Compound & Symmetry & Case & Theory & Remark & Result \\
\hline
Na2CrMoO4 & P2/m & - & ML-r²SCAN+U & - & hole mass 3.3 m_e \\
Ge29Ag27Ti34S10 glass & - & - & ML-r²SCAN+rVV10 & a learned potential made the glass & Young's modulus 83 GPa \\
NaScO2 & R-3m & neutral vacant oxygen site (Va_O), O-rich limit & ML-r2SCAN & - & defect formation energy 7.25 eV \\
HoAgSi & P-62m & (10-10) surface & ML-r2SCAN & - & work function 3.56 eV \\
K3Na3Cr7Te14 & P3m1 & (0001) surface & ML-r²SCAN+rVV10 & - & surface energy 0.38 J/m² \\
Sc4SnGe3O14 & R-3m & - & ML-DD-r²SCANH with spin-orbit coupling & - & estimated band gap 6.13 eV \\
82TiO2–18PbO glass (mol%) & - & - & ML-r²SCAN+rVV10 & a learned potential made the glass & formation energy -3.06 eV/atom \\
Al0.375Ga0.625As0.0625Sb0.9375/In0.0625Ga0.9375As0.1875Sb0.8125, coherently strained to (001)-oriented GaSb & - & - & ML-HSE06+SOC & this method failed a lab check & hole barrier from the first layer into the second -0.15 eV \\
N-doped Ta at 600 K & - & - & ML-r2SCAN & - & free energy of segregation to grain boundaries -1.30 eV \\
Sc4Mg5 & I4/mmm & - & ML-r2SCAN & - & bulk modulus 47.9 GPa \\
SrGe3C2Se2N6 & P2_1/c & hydrogen interstitial (H_i) & ML-DD-RSH-CAM & further charges may be stable & transition level above valence band (+1/0) 2.65 eV \\
La6Si5Ni3Bi6Sb & P-3m1 & - & ML-HSE06 & - & estimated band gap 0.00 eV \\
Sr3Bi4O & P312 & - & ML-HSE06 & - & estimated band gap 0.00 eV \\
Pb2HgF6 & Immm & (001) surface & ML-r2SCAN & - & surface energy 0.32 J/m² \\
Al(111) on YF3(010) (β-YF3 structure) & - & - & ML-r²SCAN+rVV10 with HSE06 band edges & - & electron barrier 3.01 eV \\
Ga3Al2Ge3 & Cmcm & - & ML-r2SCAN & - & estimated band gap 0.00 eV \\
CoTcSe4Br & P-1 & - & ML-r²SCAN+U+rVV10 & - & mean electron mass 1.90 electron masses \\
Ga4SeS5 & C2/m & vacant selenium site (Va_Se), under the most favorable growth conditions for the defect & ML-r²SCAN+rVV10 with HSE06 band edges & further charges may be stable & formation energy with Fermi level in mid gap 1.16 eV \\
YTeI & C2/m & (20-1) surface & ML-r²SCAN+D4 & - & ionization potential 5.75 eV \\
KHI2 & C2/m & - & ML-r2SCAN & - & estimated band gap 4.23 eV \\
Ca3CrCu18Sb13 & P-6 & - & ML-r2SCAN & - & shear modulus 26.9 GPa \\
Rb2Zn3S4 & Ibam & zinc diffusion via vacancies, ion charge: 2, path: the easiest & ML-r²SCAN+rVV10 on a learned potential's paths & - & migration barrier 0.99 eV \\
TiP on a Si (111) substrate, with Ir segregated at the interface & - & - & ML-r²SCAN with HSE06 band edges & this method failed a lab check & electron barrier 0.43 eV \\
Pt2CuB2 & P-3m1 & - & ML-r2SCAN & - & bulk modulus 207 GPa \\
Li6Ni2MoO8 & P4_2/nmc & - & ML-r²SCAN+U & - & shear modulus 77 GPa \\
LiTlO2 & R-3m & (10-14) surface & ML-r2SCAN & - & ionization potential 5.73 eV \\
GaAs0.375P0.625/In0.4375Ga0.5625P, coherently strained to (110)-oriented In0.375Al0.625As0.375P0.625 & - & - & ML-HSE06+SOC & this method failed a lab check & hole barrier from the first layer into the second 0.27 eV \\
NaCeGa4S8 & Fddd & (011) surface & ML-r2SCAN & - & surface energy 0.43 J/m² \\
In5As3Se3 & Pmm2 & - & ML-r2SCAN & - & static permittivity 13.4 \\
61.3HfO2–22.7Al2O3–16CaO glass (mol%) & - & - & ML-r²SCAN+rVV10 & a learned potential made the glass & Young's modulus 137 GPa \\
Ti5NiTe5 & P3m1 & - & ML-r2SCAN & - & energy of formation -0.70 eV per atom \\
CuPd(110) on YF3(001) (β-YF3 structure) & - & - & ML-r²SCAN+rVV10 & this method failed a lab check & work of separation 0.72 J/m² \\